# Learned estimates of DFT results for known or invented materials (not calculations)

With ML-r²SCAN, we obtain for the Mo2CaB(0001) surface [P6222] a work function of 2.70 eV. With ML-r²SCAN, we obtain for the (001) surface plane of CoP (cobalt monophosphide) [Cmcm] a surface energy of 1.28 J/m2. With ML-HSE, we obtain for NF4 [I4/mmm] an electronic permittivity of 1.98. Calculations on GaMnMgO4 [P4122] with ML-r2SCAN+U yield a shear modulus of 80 GPa. With ML-r2SCAN+rVV10 with HSE06 band edges, we obtain for rhombohedral CaSnF6(01-12)/M'-type GdTaO4(010) (remark: 4f levels left out) a valence offset (film less substrate) of -2.76 eV. Calculations on C10H6Cl4O2P2 [P21] with ML-r2SCAN+rVV10 yield a hole mass of 6.6 m_e. With ML-r2SCAN+U, we obtain for TiNa2S6 [P42/mnm] (remark: without LO-TO splitting) a top optical phonon of 502 cm-1. With ML-r2SCAN+rVV10 with HSE06 band edges, we obtain for Ru(0001) in contact with ZnAl2O4(001) (spinel structure) an electron barrier of 2.68 eV.